# Properties predicted by machine learning for materials that may not exist (not simulated directly)

Task: estimate the ML-r²SCAN result for Mo3InCuO8 in P1.
Answer: E_f -1.8 eV/atom

Task: estimate the ML-r2SCAN+U result for V6Sc3YO18 in P1.
Answer: shear modulus 69 GPa

Task: estimate the ML-r²SCAN result for the (001) surface of Tl2Mn5O10 in P-1.
Answer: ionization potential 4.4 eV

Q: What does ML-r2SCAN and r2SCAN+rVV10 give for CdNa4O3 in Imm2?
A: The electronic part of the relative permittivity (ε_el) is 3.3.

Q: What does ML-r2SCAN+rVV10 give for TiNiYS5 in P-1 (temperature: 300)?
A: The isotopically pure average lattice thermal conductivity at 300 K (r2SCAN, BTE) is 2.7 W/(m K).

Q: What does ML-r2SCAN+rVV10 give for Ni(111) in contact with Fe2P-structured Pd2Si(0001) (remark: this method failed a lab check)?
A: The reversible work per unit area to separate the interface into two free surfaces is 3.4 J m-2.

Q: What does ML-HSE06 + spin-orbit coupling give for the Ga0.0625In0.9375As/In0.5Al0.375Ga0.125As interface, pseudomorphic on InP(001) (remark: this method failed a lab check)?
A: The barrier height for holes going from the first layer to the second layer is 0.3 eV.

Q: What does ML-r2SCAN+rVV10 with HSE06 band edges give for K(110) in contact with rock salt-structured KBr(110)?
A: The n-SBH is 0.6 eV.

Task: estimate the ML-r2SCAN+rVV10 with HSE06 band edges result for Fm-3m SrCl2(110) on R-3m MgAl2Se4(0001).
Answer: barrier height for holes going from the film to the substrate -1.8 eV

Q: What does ML-r2SCAN+D3 give for germanium-arsenic-selenium-sulfur glass (28 at.% Ge, 13 at.% As, 12 at.% Se and 47 at.% S) (remark: a learned potential made the glass)?
A: The formation energy per atom is -0.2 eV/atom.

Q: What does ML-r2SCAN+rVV10 give for SnZrSi2Se6 in P3 (temperature: 300)?
A: The isotopically pure average lattice thermal conductivity at 300 K (r2SCAN, BTE) is 2.0 W/(m K).

Task: estimate the ML-r²SCAN result for TaLi6KO6 in Cm.
Answer: hole eff. mass 3.1 m0

Task: estimate the ML-r²SCAN result for neutral V_{C} in Ti2MnC3 in Cm (C-rich growth conditions).
Answer: formation enthalpy -0.1 eV

Task: estimate the ML-r²SCAN result for a dilute Se solute in Pt in Fm-3m.
Answer: enthalpy of solution from the pure element 1.4 eV

Task: estimate the ML-r²SCAN result for Al22.4Ta9.2Ti3.9O64.5 glass (remark: a learned potential made the glass).
Answer: ε(0) 13

Task: estimate the ML-r²SCAN result for the (101) surface of Mn2Ge in I4/mcm.
Answer: E_ads(H) from r2SCAN -0.5 eV